The room-temperature ML-estimated θ_D for YbAgPd4 is approximately 308 K. The room-temperature ML-estimated average atomic volume for VIF3 is approximately 19.13 Å³. The room-temperature ML-estimated energy gap for Mg0.06Cd0.94O is approximately 2.7 eV. The room-temperature ML-estimated energy gap for DyCu3KTe4 is approximately 1.6 eV. The room-temperature ML-estimated energy gap for Sc0.9In0.1TlSe2 [R-3m, no. 166] is approximately 1.1 eV. The room-temperature ML-estimated energy gap for Ge2In2Te5 [P-3m1, no. 164] is approximately 1.0 eV. The room-temperature ML-estimated melting point T_m for Nd26Ru8In8.46Al0.54 is approximately 950 K. The room-temperature ML-estimated energy gap for AuOF is approximately 2.1 eV.